Machine-learning estimates, not calculations

When Cmcm CaAg (001) deposited on Im-3m Li (100) is calculated with ML-r²SCAN+rVV10, the work of separation is 1.19 J/m^2. We ran ML-r²SCAN+rVV10 on Pnma Ni3B (010) deposited on Fm-3m NiSi2 (111) and found that its work of separation is 4.46 J/m^2.